{"formula": "tetragonal Bi2NdO4Br", "sg": "P4/mmm", "xc": "ML-r2SCAN meta-GGA", "frequency of the strongest IR mode [cm-1]": 256}
{"formula": "triclinic InTi6Sc7O24", "sg": "P-1", "xc": "ML-r2SCAN meta-GGA", "frequency of the strongest IR mode [cm-1]": 288}
{"formula": "monoclinic YTeS", "sg": "C2/m", "xc": "ML-r²SCAN+rVV10 and r²SCAN", "frequency of the strongest IR mode [cm-1]": 226}
{"formula": "orthorhombic SrSi2O11Se2", "sg": "Pna2_1", "xc": "ML-r²SCAN+rVV10 and r²SCAN", "frequency of the strongest IR mode [cm-1]": 834}
{"formula": "CaInAlF6", "sg": "P312", "xc": "ML-r2SCAN meta-GGA", "frequency of the strongest IR mode [cm-1]": 499}
{"formula": "tetragonal BeCa3ON2", "sg": "P4/mmm", "xc": "ML-r2SCAN meta-GGA", "frequency of the strongest IR mode [cm-1]": 928}
{"formula": "orthorhombic SrCuS2O6", "sg": "Pmn2_1", "xc": "ML-r²SCAN and HSE06", "frequency of the strongest IR mode [cm-1]": 953}
{"formula": "orthorhombic BaRbPSe4", "sg": "Pnma", "xc": "ML-r²SCAN+rVV10 and r²SCAN", "frequency of the strongest IR mode [cm-1]": 416}
{"formula": "tetragonal Pt4NiS5", "sg": "P4_2/mmc", "xc": "ML-r²SCAN+rVV10 and r²SCAN", "frequency of the strongest IR mode [cm-1]": 336}
{"formula": "SrMnWO6", "sg": "P-1", "xc": "ML-r²SCAN+U+rVV10 and PBEsol+U", "frequency of the strongest IR mode [cm-1]": 539}
{"formula": "NaVMoO6", "sg": "C2/m", "xc": "ML-PBEsol+U", "frequency of the strongest IR mode [cm-1]": 603}
{"formula": "rhombohedral NdKSe2", "sg": "R-3m", "xc": "ML-r²SCAN+rVV10 and r²SCAN", "frequency of the strongest IR mode [cm-1]": 129}
{"formula": "KCu2VSe4", "sg": "Ama2", "xc": "ML-r2SCAN meta-GGA", "frequency of the strongest IR mode [cm-1]": 361}
{"formula": "triclinic AgTl2Ba6P6O24", "sg": "P-1", "xc": "ML-r²SCAN and HSE06", "frequency of the strongest IR mode [cm-1]": 992}
{"formula": "monoclinic PtBiF5", "sg": "C2/c", "xc": "ML-r²SCAN+U and HSE06", "frequency of the strongest IR mode [cm-1]": 455}
{"formula": "trigonal BaMg2S3", "sg": "P-3m1", "xc": "ML-r²SCAN+rVV10 and r²SCAN", "frequency of the strongest IR mode [cm-1]": 202}
{"formula": "tetragonal ZnRb6Se4", "sg": "P-4m2", "xc": "ML-r²SCAN+rVV10 and r²SCAN", "frequency of the strongest IR mode [cm-1]": 120}
{"formula": "monoclinic BiKO2", "sg": "C2/c", "xc": "ML-r2SCAN meta-GGA", "frequency of the strongest IR mode [cm-1]": 276}
{"formula": "monoclinic Al2GeS4", "sg": "C2/m", "xc": "ML-r2SCAN meta-GGA", "frequency of the strongest IR mode [cm-1]": 213}
{"formula": "orthorhombic NaP4N7", "sg": "Pnma", "xc": "ML-r2SCAN meta-GGA", "frequency of the strongest IR mode [cm-1]": 1103}
{"formula": "cubic SbIrSe", "sg": "P2_13", "xc": "ML-r2SCAN meta-GGA", "frequency of the strongest IR mode [cm-1]": 197}
{"formula": "monoclinic AuW2Sr4Cs3O9", "sg": "P2_1/c", "xc": "ML-r2SCAN meta-GGA", "frequency of the strongest IR mode [cm-1]": 600}
{"formula": "monoclinic Co4TlTi4Pa2O20", "sg": "P2_1", "xc": "ML-r²SCAN+U and HSE06", "frequency of the strongest IR mode [cm-1]": 417}
{"formula": "tetragonal TaTiGaO6", "sg": "P-42_1m", "xc": "ML-r2SCAN meta-GGA", "frequency of the strongest IR mode [cm-1]": 205}
{"formula": "monoclinic GaNaAs2O7", "sg": "C2", "xc": "ML-r2SCAN meta-GGA", "frequency of the strongest IR mode [cm-1]": 845}
{"formula": "triclinic Zn3Be3Ca2BaSb3As3", "sg": "P-1", "xc": "ML-r²SCAN+rVV10 and r²SCAN", "frequency of the strongest IR mode [cm-1]": 409}
{"formula": "orthorhombic BiOF", "sg": "Pmn2_1", "xc": "ML-r²SCAN+U and HSE06", "frequency of the strongest IR mode [cm-1]": 229}
{"formula": "cubic Pa2Hg2O7", "sg": "Fd-3m", "xc": "ML-r2SCAN meta-GGA", "frequency of the strongest IR mode [cm-1]": 339}
{"formula": "triclinic CuFe2As4O14", "sg": "P-1", "xc": "ML-r²SCAN+U and HSE06", "frequency of the strongest IR mode [cm-1]": 785}
{"formula": "orthorhombic AlTm3O6", "sg": "Cmc2_1", "xc": "ML-r2SCAN meta-GGA", "frequency of the strongest IR mode [cm-1]": 425}
{"formula": "monoclinic BiSb3Te6", "sg": "Cm", "xc": "ML-r²SCAN+rVV10 and r²SCAN", "frequency of the strongest IR mode [cm-1]": 59}
{"formula": "rhombohedral TaAs2O7", "sg": "R3", "xc": "ML-r²SCAN+U and HSE06", "frequency of the strongest IR mode [cm-1]": 747}